Machine-learning estimates, not calculations

compound & method & remark & work of separation [J/m²] \\
\hline
tetragonal YSi2(101) grown on anti-ThCr2Si2-type Gd2BiO2(001) & ML-predicted r2SCAN+rVV10 & - & 1.95 \\
R3m NiS(11-20) on P63/mmc Ta2GaC(0001) & ML-predicted r2SCAN+rVV10 & - & 4.02 \\
orthorhombic Nb3B4(001) grown on tetragonal Bi2O2Se(101) & ML-predicted r2SCAN+rVV10 & this method failed a lab check: work of separation & 2.9 \\
cubic TiC(100) grown on hexagonal KSnAs(10-10) & ML-predicted r2SCAN+rVV10 & this method failed a lab check: work of separation & 0.79 \\
hexagonal MnAs(10-10) grown on orthorhombic KNbO3(100) & ML-predicted r2SCAN+rVV10 & this method failed a lab check: work of separation & 0.42 \\
perovskite Ti3AlN(110) grown on orthorhombic Cr3C2(001) & ML-predicted r2SCAN+rVV10 & - & 4.99 \\
fcc Au(110) grown on B2 TiRe(100) & ML-predicted r2SCAN+rVV10 & - & 3.94 \\
Pm-3m SmRh(100) on I41/a BaWO4(001) & ML-predicted r2SCAN+rVV10 & this method failed a lab check: work of separation & 1.41 \\
trigonal Ta2C(10-10) grown on AuCu3-type TmIn3(100) & ML-predicted r2SCAN+rVV10 & - & 3.65 \\
α-Al(100) grown on tetragonal TaAs(101) & ML-predicted r2SCAN+rVV10 & - & 2.46 \\
bcc Nb(110) grown on monoclinic Y2SiO5(20-1) & ML-predicted r2SCAN+rVV10 & this method failed a lab check: work of separation & 1.67 \\
bcc Nb(110) grown on rhombohedral LaCuO3(10-14) & ML-predicted r2SCAN+rVV10 & - & 5.76 \\
fcc Rh(110) grown on rhombohedral CdCl2(0001) & ML-predicted r2SCAN+rVV10 & this method failed a lab check: work of separation & 0.54 \\
P-3m1 Ta2C(10-10) on Pmmn CuTe(001) & ML-predicted r2SCAN+rVV10 & - & 2.52 \\
CsCl-type NdHg(100) grown on trigonal Er2O2Se(0001) & ML-predicted r2SCAN+rVV10 & this method failed a lab check: work of separation & 1.86 \\
Pm-3m MgAu(111) on Pmmn Ag3Sn(100) & ML-predicted r2SCAN+rVV10 & - & 1.72 \\
hexagonal Ti(10-10) grown on rhombohedral RbTmO2(10-14) & ML-predicted r2SCAN+rVV10 & this method failed a lab check: work of separation & 1.75 \\
orthorhombic SrH2(100) grown on orthorhombic CuSbS2(100) & ML-predicted r2SCAN+rVV10 & - & 1.02 \\
I4/mmm In(110) on F-43m BeSe(100) & ML-predicted r2SCAN+rVV10 & this method failed a lab check: work of separation & 0.55 \\
hexagonal NbN(10-10) grown on rhombohedral Bi3Se4(0001) & ML-predicted r2SCAN+rVV10 & - & 0.35 \\
hexagonal TaB2(10-11) grown on B2 HoMg(110) & ML-predicted r2SCAN+rVV10 & - & 2.86 \\
monoclinic TaAs2(20-1) grown on cubic Rb2PtCl6(100) & ML-predicted r2SCAN+rVV10 & this method failed a lab check: work of separation & 0.3 \\
hexagonal V2AlC(0001) grown on orthorhombic Cu2SnTe3(010) & ML-predicted r2SCAN+rVV10 & - & 2.62 \\
TaN(10-11) [P-6m2] grown on cubic TlBr(110) & ML-predicted r2SCAN+rVV10 & this method failed a lab check: work of separation & 1.71 \\
tetragonal CoPt(100) grown on rhombohedral LaAlO3(11-20) & ML-predicted r2SCAN+rVV10 & this method failed a lab check: work of separation & 1.9 \\
tetragonal MgSiAs2(101) grown on cubic SrMnO3(100) & ML-predicted r2SCAN+rVV10 & - & 1.9 \\
cubic MgPd(111) grown on cubic CdTe(111)B & ML-predicted r2SCAN+rVV10 & this method failed a lab check: work of separation & 1.67 \\
CsCl-type LiTl(100) grown on monoclinic ZnSiO3(110) & ML-predicted r2SCAN+rVV10 & this method failed a lab check: work of separation & 1.62 \\
bcc Mo(110) grown on rhombohedral NaYS2(0001) & ML-predicted r2SCAN+rVV10 & this method failed a lab check: work of separation & 0.41 \\
orthorhombic Pt3Ge2(100) grown on β-W(110) & ML-predicted r2SCAN+rVV10 & - & 4.6 \\
cubic LaSn3(110) grown on cubic LaNi2(100) & ML-predicted r2SCAN+rVV10 & - & 2.37 \\
cubic Mo3Si(111) grown on cubic LaH2(111) & ML-predicted r2SCAN+rVV10 & - & 2.83 \\